Surrogate-model predictions

A complex of a tungsten atom occupying a tin site and an iron interstitial in rutile SnO2 [P42/mnm] was studied in surrogate HSE06, where its energy gain upon W_Sn(+2) + Fe_i(+2) → W_Sn–Fe_i(+4) equals -1.33 eV.
A single Re atom replacing Mo paired with Re on the Mo sublattice at nearest-neighbour distance in bulk 2H-MoS2 was studied in ML-HSE06, where its binding energy of the complex formed via Re_Mo(+1) + Re_Mo(+1) → Re_Mo–Re_Mo(+2) equals -0.55 eV.
Substitutional Sr on the Hf sublattice paired with a Hf atom at an interstitial site in HfZrO4 [Pc] (an ordered alloy) was studied in ML-predicted HSE06, where its pair binding energy (Sr_Hf(-2) + Hf_i(0) → Sr_Hf–Hf_i(-2)) equals 0.57 eV.
Within ML-estimated HSE06, the As_O-Na_i complex in hafnon, HfSiO4 is found to have a neutral-state association energy of 4.6 eV.
Within estimated HSE06, C on the O sublattice directly beside the Cl_i defect in β-Ga2O3 is found to have a binding energy (attraction positive) for C_O(0) + Cl_i(0) → C_O–Cl_i(0) of 1.01 eV.
Within ML-predicted HSE06, Ca on B's site next to Ca on B's site in BN [F-43m] is found to have a binding energy (positive if they attract) (Ca_B(0) + Ca_B(0) → Ca_B–Ca_B(0)) of 1.36 eV.
In on Hf's site next to interstitial H in HfO2 [Pca21] was studied in surrogate HSE06, where its pair binding energy (In_Hf(-1) + H_i(-1) → In_Hf–H_i(-2)) equals 0.06 eV.
Within ML-estimated HSE06, a complex of Cu at a site normally held by Zr and the Mg_Zr substitutional defect at nearest-neighbour separation in monoclinic ZrO2 is found to have a fixed-charge binding energy for Cu_Zr(-3) + Mg_Zr(-2) → Cu_Zr–Mg_Zr(-5) of -0.77 eV.
Within ML-HSE06, Al on Ga's site next to Ge on In's site in crystalline InGaZnO4, with Ga and Zn ordered in rows is found to have a binding energy (positive if they attract) (Al_Ga(0) + Ge_In(+1) → Al_Ga–Ge_In(+1)) of -0.02 eV.
Interstitial vanadium adjacent to a tin-for-gallium substitution in GaN was studied in surrogate HSE06, where its binding energy (positive if they attract) (Sn_Ga(+1) + vanadium_i(+1) → Sn_Ga–vanadium_i(+2)) equals -0.37 eV.
Within surrogate HSE06, Al on the N sublattice paired with a vacancy on the Al sublattice at nearest-neighbour distance in wurtzite AlN [P63mc] is found to have a pair binding energy at total charge -1 of 5.88 eV.
The As_O-I_O pair in tetragonal SrTiO3 [I4/mcm] was studied in ML-HSE06, where its fixed-charge binding energy (q = 0) equals 0.1 eV.
The Te_As substitutional defect paired with the Ti-on-Ga substitution at nearest-neighbour distance in zinc-blende GaAs was studied in ML-predicted HSE06, where its energy lowering upon pairing, Te_As(+1) + Ti_Ga(0) → Te_As–Ti_Ga(+1) equals 0.15 eV.
Within ML-HSE06, W occupying one Ga site as a nearest neighbour of Be on the Ga sublattice in cubic GaP is found to have a defect-pair binding energy for Be_Ga(-1) + W_Ga(+2) → Be_Ga–W_Ga(+1) of 0.64 eV.
Within surrogate HSE06, Sc occupying one Si site paired with As occupying one O site at nearest-neighbour distance in ZrSiO4 [I41/amd] is found to have a binding energy (positive if they attract) (As_O(-1) + Sc_Si(-1) → As_O–Sc_Si(-2)) of -0.43 eV.
The first-neighbour pair formed by the O_i defect and one I atom in place of a host N atom in β-Si3N4 was studied in ML-estimated HSE06, where its binding energy with the Fermi level at mid-gap equals 3.51 eV.
Within ML-estimated HSE06, the 1NN complex of the Zn-on-Ge substitution with Cu substituting for Ge in diamond-cubic Ge is found to have a binding energy of the pair in charge state -1 of 0.58 eV.
Within surrogate HSE06, the nearest-neighbour pair of the I_O substitutional defect and Al substituting for Si in α-quartz SiO2 is found to have a pair binding energy at total charge +3 of 3.23 eV.
Within ML-estimated HSE06, Ca in place of one B atom paired with a Ni atom at an interstitial site in zinc-blende BAs is found to have a binding energy for all-neutral constituents of 0.51 eV.
Within surrogate HSE06, the As-on-S substitution adjacent to Cl substituting for S in tungstenite (WS2) [P63/mmc] is found to have a binding energy with the Fermi level at the valence band's top of 0.29 eV.
Within ML-HSE06, La on Y's site next to La on Y's site in bixbyite Y2O3 is found to have a charge-conserving binding energy for La_Y(-1) + La_Y(-1) → La_Y–La_Y(-2) of 0.05 eV.
Within ML-estimated HSE06, one Fe atom in place of a host Al atom adjacent to substitutional Li on the Al site in α-Al2O3 [R-3c] is found to have a charge-conserving binding energy for Fe_Al(-1) + Li_Al(-2) → Fe_Al–Li_Al(-3) of -0.83 eV.
Within ML-predicted HSE06, a complex of a carbon atom occupying a silicon site and sodium replacing a silicon atom in 4H-SiC is found to have a binding energy (positive if they attract) (C_Si(0) + Na_Si(+1) → C_Si–Na_Si(+1)) of 1.01 eV.
Within ML-HSE06, Li at an interstitial site as a nearest neighbour of an extra Li atom between lattice sites in zinc-blende CdTe is found to have a complex binding energy for total charge +2 of -0.29 eV.
Within surrogate HSE06, a nearest-neighbor pair of an extra, interstitial C atom and Y substituting for Ge in quartz-type GeO2 is found to have an association energy for Y_Ge(+1) + C_i(+2) → Y_Ge–C_i(+3) of 0.54 eV.
Substitutional Mo on the In site with substitutional Ag on the In site as its nearest neighbour in bixbyite In2O3 was studied in ML-predicted HSE06, where its Fermi-level-dependent binding energy at the conduction band's bottom equals 1.48 eV.
C on the La site paired with a N atom at an interstitial site in hexagonal La2O3 was studied in ML-predicted HSE06, where its binding energy (positive if they attract) (between neutral defects) equals 3.65 eV.
Be on the Cu sublattice directly beside Zr occupying one Cu site in cuprite Cu2O was studied in ML-HSE06, where its fixed-charge binding energy for Be_Cu(+1) + Zr_Cu(+1) → Be_Cu–Zr_Cu(+2) equals -0.22 eV.
Within surrogate HSE06, the first-neighbour pair formed by one Cl atom in an interstitial position and Ga on the C sublattice in C [Fd-3m] is found to have a binding energy (positive if they attract) (Ga_C(-1) + Cl_i(-1) → Ga_C–Cl_i(-2)) of 0.18 eV.
Within estimated HSE06, an interstitial Cl atom and the Ca-on-Ti substitution side by side in anatase TiO2 is found to have a binding energy (Fermi level at the conduction band's bottom) of 0.37 eV.
The nearest-neighbour pair of interstitial Be and the Ga-on-Si substitution in diamond cubic Si [Fd-3m] was studied in ML-HSE06, where its binding energy when E_F lies at mid-gap equals 1.18 eV.
The Cl_Se-La_W pair in bulk 2H-WSe2 was studied in ML-HSE06, where its charge-conserving binding energy for Cl_Se(+1) + La_W(0) → Cl_Se–La_W(+1) equals 0.9 eV.